Machine-learning estimates for real and hypothetical materials (not first-principles results)

intermetallic CaNi2Al9 (P6/mmm, no. 191) by ML-r²SCAN -> rms Fermi velocity ⟨v_F²⟩^(1/2) 6.25 ×10⁵ m/s
YH3 (P63cm) by ML-r²SCAN shifted to the HSE06 gap -> absorption coefficient at 589 nm from direct transitions 1.0 per μm
Ca3Ge11Se21 (Pc, no. 7) by ML-r²SCAN -> longitudinal wave speed cL 3.02 km s⁻¹
Y2BaGe2Se (Pmmn, no. 59) by ML-r²SCAN+rVV10 -> net magnetic moment μ 0.000 μ_B/atom
Cu(001) on HfGeO4(001) (scheelite structure) by ML-r²SCAN+rVV10 -> interface distance d_int 1.86 angstrom
strontium yttrium indium oxide (Sr3YInO6) (I4/mmm, no. 139) by ML-r²SCAN -> gap to the next-higher conduction band 1.24 eV
ordered Nb1.5Ta0.5As3O12 (P1, no. 1) by ML-r²SCAN+U -> average speed of sound 3.09 km s⁻¹
calcium copper titanium oxide (Ca7CuTi2O12) (C2, no. 5) by ML-r²SCAN -> estimated volume deformation potential of the band gap aV 1.03 eV
lanthanum orthotellurate (Aea2, no. 41) by ML-HSE -> refractive index 1.92
MnK2P2O7 (P-1, no. 2) by ML-r²SCAN+rVV10 shifted to the HSE06 gap -> n(589 nm) 1.59
CuGeIrCl6 (P312, no. 149) by ML-r²SCAN and HSE06 -> abs(dh) 0.91 pC/N
cesium sodium titanium oxide (Cs3Na2Ti8O18) (Pm, no. 6) by ML-r²SCAN -> atomisation energy per atom 6.04 eV per atom